Surrogate-model predictions

Task: estimate the surrogate HSE06 result for La on Zr's site next to interstitial vanadium (V, which isn't a vacancy) in monoclinic ZrO2 (P21/c).
Answer: association energy (> 0 is attractive) for ($\mathrm{La_{Zr}}$-$\mathrm{vanadium_{i}}$)[-2] formed from $\mathrm{La_{Zr}}$[-1] + $\mathrm{vanadium_{i}}$[-1] 0.18 eV

Task: estimate the ML-predicted HSE06 result for Al on Zn's site next to Li on Ga's site in InGaZnO4 (P2/m) (an ordered alloy).
Answer: binding energy (positive if they attract) (Fermi level at the valence band's top) -0.12 eV

Q: What does estimated HSE06 give for Al on C's site next to interstitial H in 4H-SiC?
A: The binding energy for Al_C(-1) + H_i(+1) → Al_C–H_i(0) is 1.68 eV.

Q: What does estimated HSE06 give for Ba on Hf's site next to interstitial Na in monoclinic HfO2?
A: The pair binding energy (Ba_Hf(-2) + Na_i(+1) → Ba_Hf–Na_i(-1)) is 0.72 eV.

Task: estimate the surrogate HSE06 result for the Be interstitial immediately neighbouring K occupying one Ga site in wurtzite GaN (P63mc).
Answer: neutral binding energy 6.8 eV

Task: estimate the ML-predicted HSE06 result for the Fe interstitial with a single F atom replacing O as its nearest neighbour in α-Al2O3 (R-3c).
Answer: binding energy for all-neutral constituents 1.09 eV

Task: estimate the surrogate HSE06 result for an extra, interstitial Na atom beside interstitial Cl in diamond cubic Si (Fd-3m).
Answer: binding energy (positive if they attract) (Fermi level at the valence band's top) -0.06 eV

Task: estimate the estimated HSE06 result for a single Sn atom replacing Si and a single As atom replacing O side by side in α-quartz SiO2.
Answer: binding energy (positive if they attract) (As_O(+2) + Sn_Si(0) → As_O–Sn_Si(+2)) 1.83 eV